Estimates, from a fitted model

ML-estimated rigidity modulus [gigapascals]
Cmmm Ba4TaAlO8, 54
Ti0.97B1.97Au0.03, 251
K5GeAs3, 9.3
Pm-3m EuRh3C, 61
ZrSi0.46As0.54Te, 32.6
Imm2 Ni2RuH2O5, 57
Fd-3m Si0.8Ga0.2, 54
AlCs6F9, 10.7
Ca9La5Gd3O21, 60
Eu0.75Pm1.25O3, 62
Sm4SiO8, 62
Fdd2 MnBC4.25Si0.75Cl2O5, 11.6
AlH2CN3, 18.9
SrH18I2O9, 9.2
Nd3Al3NiS10, 29.1
Sr5As3, 22.9